Estimated by a model fitted to DFT

zinc-blende InP (F-43m), vacant In site paired with a Ni interstitial by estimated HSE06 (remark: shallow levels aren't counted) → transition level above valence band (0/-1) 0.33 eV
silicon, Fe_Si-N_i complex by estimated HSE06 (remark: shallow levels aren't counted) → E(0/-1) − E_VBM 0.96 eV
zircon, ZrSiO4, Ni on Si's site next to Zn on Si's site by surrogate HSE06 (remark: shallow levels aren't counted) → +2/+1 charge-state transition energy above the VBM 0.19 eV
α-Al2O3 (R-3c), V_O defect as a nearest neighbour of P substituting for O by ML-HSE06 (remark: shallow levels aren't counted) → E(0/-1) − E_VBM 4.89 eV
monoclinic HfO2, Cu on the Hf sublattice with S substituting for O as its nearest neighbour by estimated HSE06 (remark: shallow levels aren't counted) → transition level above valence band (-2/-3) 3.42 eV
rutile TiO2, one F atom in place of a host O atom and the Ba_Ti substitutional defect side by side by ML-predicted HSE06 (remark: shallow levels aren't counted) → E(-1/-2) − E_VBM 3.16 eV
β-Si3N4, Na_Si substitutional defect directly beside P occupying one Si site by ML-estimated HSE06 (remark: shallow levels aren't counted) → ε(-1/-2) referenced to the valence band edge 2.06 eV
HfZrO4 (Pc), extra, interstitial Be atom beside a C atom occupying an O site, an ordered alloy by ML-HSE06 (remark: shallow levels aren't counted) → ε(+6/+2) above the valence band maximum 2.51 eV
In0.5Ga0.5As, with In and Ga in alternate (001) planes (the real alloy is mostly random), nearest-neighbor pair of Be on the Ga site and Ag in place of one Ga atom by ML-HSE06 (remark: shallow levels aren't counted) → E(0/-1) − E_VBM 0.11 eV
zinc-blende GaSb, N on Sb's site next to a vacancy of Ga by estimated HSE06 (remark: shallow levels aren't counted) → location of ε(-2/-3) above the valence band edge 0.39 eV
bulk 2H-WSe2, substitutional Al on the W site immediately neighbouring one Li atom in place of a host W atom by ML-predicted HSE06 (remark: shallow levels aren't counted) → thermodynamic -1/-2 level above the valence band 0.69 eV
MgO (Fm-3m), first-neighbour pair formed by Y at a site normally held by Mg and Hf on the Mg sublattice by ML-estimated HSE06 (remark: shallow levels aren't counted) → transition level above valence band (0/-1) 6.39 eV
CaF2 (Fm-3m), single Mo atom replacing Ca as a nearest neighbour of one Na atom in place of a host Ca atom by ML-estimated HSE06 (remark: shallow levels aren't counted) → transition level above valence band (0/-1) 6.59 eV
C (Fd-3m), Be on C's site next to vanadium (V, which isn't a vacancy) on C's site by estimated HSE (remark: shallow levels aren't counted) → (0/−1) defect level above the top of the valence band 2.16 eV
4H-SiC, nearest-neighbour pair of one Sb atom in place of a host C atom and the Si vacancy by ML-estimated HSE06 (remark: shallow levels aren't counted) → ε(+2/+1) above the valence band maximum 0.42 eV
α-quartz SiO2 (P3221), interstitial Cu next to interstitial H by surrogate HSE06 (remark: shallow levels aren't counted) → transition level above valence band (+3/+2) 0.67 eV
crystalline InGaZnO4, with Ga and Zn ordered in rows, Al-on-Ga substitution as a nearest neighbour of a single Zn interstitial by ML-HSE06 (remark: shallow levels aren't counted) → ε(+3/+2) − E_V 0.18 eV
hexagonal BN, Sr on B's site next to interstitial H by ML-predicted HSE06 (remark: shallow levels aren't counted) → (+2/+1) level measured from the valence band maximum 0.06 eV
monoclinic ZrO2, single P atom replacing Zr and La at a site normally held by Zr side by side by ML-predicted HSE06 (remark: shallow levels aren't counted) → (0/-2) level measured from the valence band maximum 4.38 eV
wurtzite GaN, nearest-neighbor pair of Ta in place of one Ga atom and B replacing a Ga atom by ML-predicted HSE06 (remark: shallow levels aren't counted) → ε(+1/0) − E_V 2.91 eV
hexagonal La2O3 (P-3m1), substitutional Br on the O sublattice next to substitutional Fe on the La sublattice by ML-predicted HSE06 (remark: shallow levels aren't counted) → -3/-4 thermodynamic level (from VBM) 5.06 eV
bixbyite Sc2O3, zinc at a scandium site beside substitutional silicon on the scandium sublattice by ML-estimated HSE06 (remark: shallow levels aren't counted) → ε(+1/0) above the valence band maximum 0.99 eV
wurtzite ZnO, empty O lattice site and Y substituting for Zn side by side by ML-HSE06 (remark: shallow levels aren't counted) → +3/+1 level relative to the VBM 1.13 eV
rhombohedral LaAlO3, nearest-neighbour configuration of one Y atom in place of a host Al atom and H at an interstitial site by ML-HSE06 (remark: shallow levels aren't counted) → transition level above valence band (+1/-1) 4.19 eV